Rough figures, taken from calculations and perturbed at random

[approximate HSE06] corundum (Al2O3), Si_Al-Ti_Al complex: (+2/+1) double donor level above the valence band = 3.43 eV
[approximate HSE06] alpha-quartz SiO2 (P3221), P on Si's site next to a vacancy of O (remark: the host may rearrange around P_Si–v_O(+2)): (+2/+1) double donor level above the valence band = 1.02 eV
[approximate HSE06] cubic Y2O3 (Ia-3), Ca_Y-V_Y complex (remark: Ca_Y–v_Y(-4) may not be converged): (−3/−4) transition level above the valence band = 2.32 eV
[approximate HSE06] 3C-SiC (F-43m), N_C-P_Si complex: (+2/0) transition level above the valence band = 1.97 eV
[approximate HSE06] baddeleyite-type HfO2, Nb_Hf-Zr_Hf complex: (+1/0) donor level above the valence band = 3.98 eV
[approximate HSE06] HfZrO4 (Pc), Sc on Hf's site next to Ti on Hf's site, an ordered alloy: (0/−1) acceptor level above the valence band = 0.96 eV
[approximate HSE06] rutile TiO2 (P42/mnm), Al on Ti's site next to Mg on Ti's site (remark: sensitive to the host's soft mode; the host may rearrange around Al_Ti–Mg_Ti(+1)): (+1/0) donor level above the valence band = 0.48 eV
[approximate HSE06] zircon-type ZrSiO4, V_Zr-H_i complex (remark: the host may rearrange around v_Zr–H_i(+1)): (+1/−1) transition level above the valence band = 1.69 eV
[approximate HSE06] wurtzite AlN, Ga_Al-Ge_Al complex: (+1/−1) transition level above the valence band = 4.83 eV
[approximate HSE06] bixbyite Sc2O3, F_O-V_O complex: (+1/0) donor level above the valence band = 4.39 eV
[approximate HSE06] diamond cubic Si, Au_Si-Ga_Si complex: (+1/0) donor level above the valence band = 0.36 eV
[approximate HSE06] β-Si3N4 (P63/m), C_N-Mg_Si complex (remark: C_N–Mg_Si can rearrange into a lower defect): (+2/+1) double donor level above the valence band = -0.31 eV
[approximate HSE06] diamond-cubic Ge, Sb_Ge-V_Ge complex: (0/−1) acceptor level above the valence band = 0.1 eV
[approximate HSE06] hafnon (HfSiO4), B_Si-F_O complex: (0/−2) transition level above the valence band = 6.97 eV
[approximate HSE06] A-La2O3, Al_La-N_O complex: (+2/−1) transition level above the valence band = 2.06 eV
[approximate HSE06] rutile GeO2 (P42/mnm), Ga_Ge-N_O complex (remark: Ga_Ge–N_O(+3) has rearranged away from the named sites): (+3/−1) transition level above the valence band = 1.1 eV
[approximate HSE06] monoclinic ZrO2 (P21/c), Ge on Zr's site next to Ta on Zr's site: (+1/−1) transition level above the valence band = 3.97 eV
[approximate HSE06] rhombohedral LaAlO3 (R-3c), V_La-V_O complex: (+2/+1) double donor level above the valence band = 0.52 eV
[approximate HSE06] rutile SnO2 (P42/mnm), C on O's site (remark: C_O(+4) may not be converged; the host may rearrange around C_O(+4)): (+4/+2) transition level above the valence band = 1 eV
[approximate HSE06] zinc-blende SiGe, As_Si-V_Si complex, modeled as an ordered alloy (remark: As_Si–v_Si(0) can rearrange into a lower defect; As_Si–v_Si(-1) can rearrange into a lower defect): (0/−1) acceptor level above the valence band = 0.61 eV
[approximate HSE06] fluorite CaF2, F_i-F_i complex: (+1/0) donor level above the valence band = 1.12 eV